A fitted model's guesses for materials that may not exist

crystal, symmetry, functional, imaginary part of the dielectric constant due to interband transitions at 0.5 eV
HfCuAlGe, "P4/nmm, no. 129", ML-r²SCAN, 44.6
La5Pd2Mg5, "C2/m, no. 12", ML-r²SCAN, 87
LaTa4Mo3Pt2, "P4/mmm, no. 123", ML-r²SCAN, 67
Ba3Ag2Sn4, "C2/m, no. 12", ML-r²SCAN, 22.2